{"compound": "B4C(010) deposited on GaP(110)", "method": "ML-r²SCAN+rVV10 with HSE06 band edges", "valence band offset Ev(B4C) − Ev(GaP) [eV]": -0.64}